Estimates, from a fitted model

Columns: ML-estimated θ_D [K]; ML-estimated linear thermal expansion coefficient [×10⁻⁶ K⁻¹]; ML-estimated average atomic volume [Å³/atom]; ML-estimated enthalpy of formation ΔH_f [eV/atom]
Ce$_3$Co$_2$Sn$_7$ = 231, 14.7, 23.7, -0.61
monoclinic K$_5$V$_2$P$_3$O$_{15}$ (Cm) = 332, 24.3, 15.25, -2.53
VIrGe = 336, 7.5, 15.98, -0.48
NbZn$_2$Bi$_2$ = 187, 12.7, 23.4, -0.10
LaSiTeSe = 225, 12.2, 27.8, -1.28
Lu$_{0.95}$Mn$_{0.05}$ = 183, 10.4, 28.6, -0.08
Ti$_{0.75}$Zr$_{0.25}$O$_2$ = 615, 8.1, 10.72, -3.39
BaAl$_9$Cr$_2$ = 439, 14.2, 18.29, -0.21